Rough figures, taken from calculations and perturbed at random.

In the approximate r2SCAN (VASP, relaxed) description of Se for Si in plane 2 (site 1, with 4 Si as neighbours) at a contact of amorphous Ti0.33Si0.67 on Si, sample 2, the shift in the Schottky barrier for electrons is about -0.6 eV.
For a system consisting of the B-doped a-Zr0.50Si0.50/Si contact (sample 3, dopant on Si site 1 in plane 4, with 4 Si neighbors), the approximate r2SCAN (VASP, relaxed) shift in the Schottky barrier for electrons is about 0.81 eV.
[approximate HSE06 + spin-orbit coupling] The shift in the Schottky barrier for electrons for S for Si in the film (site 1, with 2 Ti and 4 Si as neighbours) at a contact of amorphous Ti0.50Si0.50 on Si, wide sample 2 is 0.06 eV.
Note on the P_Ge substitutional defect with 3 Ti, 2 Ge and 1 Si neighbours in the a-Ti0.33(Si,Ge)0.67 contact layer on Si0.5Ge0.5 (site 5 of sample 4): shift in the Schottky barrier for electrons with approximate HSE06 + spin-orbit coupling is about 0.02 eV.
For P-doped a-Ti0.62(Si,Ge)0.38/Si0.5Ge0.5 contact sample 2 (dopant on Si site 1, plane 4, coordination: 2 Ge + 2 Si), the shift in the Schottky barrier for electrons expected from approximate HSE06 + spin-orbit coupling is about -0.80 eV.
We consider the B_Si defect coordinated to 1 Ti and 4 Si at site 4 in plane 2 of Si/a-Ti0.33Si0.67 junction sample 1, for which the approximate r2SCAN (Ansatz, unrelaxed) shift in the Schottky barrier for electrons is about 0.3 eV.
Within the approximate HSE06 (VASP, unrelaxed) approximation, the shift in the Schottky barrier for electrons for the P-doped a-Ti0.50Si0.50/Si contact (wide sample 6, dopant on Si site 24 in the film, next to 7 Ti + 2 Si) takes the value 0.1 eV.
Here the shift in the Schottky barrier for electrons for P for Si in plane 3 (site 1, with 4 Si as neighbours) at a contact of amorphous Ti0.50(Si,Ge)0.50 on Si0.5Ge0.5, sample 23 is given by approximate HSE06 + spin-orbit coupling as -0.69 eV.
Estimated shift in the Schottky barrier for electrons for In for Si in plane 4 (site 1, with 2 Ge and 2 Si as neighbours) at a contact of amorphous Ti0.50(Si,Ge)0.50 on Si0.5Ge0.5, sample 17 (approximate r2SCAN (VASP, relaxed, k points: 6, spin orbit: False)): 0.4 eV.
Modelling the In_Si defect coordinated to 1 Ti and 4 Si at site 4 in plane 2 of Si/a-Ti0.50Si0.50 junction sample 19 with approximate HSE06 + spin-orbit coupling, one finds that the shift in the Schottky barrier for electrons is about 0.33 eV.
For the Ga_Si defect coordinated to 2 Ti and 4 Si at site 3 in plane 2 of Si/a-Ti0.50Si0.50 junction sample 14, the shift in the Schottky barrier for electrons at the approximate HSE06 (VASP, unrelaxed, k points: 2) level of theory is about 0.28 eV.
[approximate HSE06 + spin-orbit coupling] The shift in the Schottky barrier for electrons for sample 4 of the B-doped amorphous Ti0.50(Si,Ge)0.50 contact on Si0.5Ge0.5 (dopant replacing Si at film site 8, next to 6 Ti and 2 Si) is about -0.20 eV.
At the approximate r2SCAN (Ansatz, on VASP's structure) level, the shift in the Schottky barrier for electrons for the arsenic dopant replacing silicon at film site 1, next to 4 Ti and 1 Si atoms, in sample 1 of an amorphous Ti0.50Si0.50 contact to silicon is 0.0 eV.
System: Sb for Si in plane 4 (site 1, with 4 Si as neighbours) at a contact of amorphous Ti0.50Si0.50 on Si, sample 11; functional: approximate r2SCAN (VASP, relaxed); shift in the Schottky barrier for electrons: about -0.5 eV.
